Estimates, from a fitted model

# ML-estimated enthalpy of formation [eV per atom]
La3Ga, -0.39
Si4Rh, -0.31
LuSn3, -0.46
CeN2, -1.33
ScAu2Pt, -0.72
AsF3, -2.19
La9Yb2Cd33Au4, -0.40
Ca2TiO4, -3.43
LiAgTe, -0.62
Cd3CoSb8O22, -1.59
EuBiO3, -2.44
Rb2Co3C3O10, -1.64
Rb2HfI6, -1.41
SmYbO3, -3.78
CaCu, -0.10
GdIO, -2.96
Y2Te3, -1.61
TiNbCl2, -1.33
CuNiO2, -1.05
F8Fe2Zn, -2.55
EuPd, -0.76
Cu0.92Co2.07S3.95Se0.05, -0.50
IrO, -0.42
RbCuBr3 [Pnma], -1.14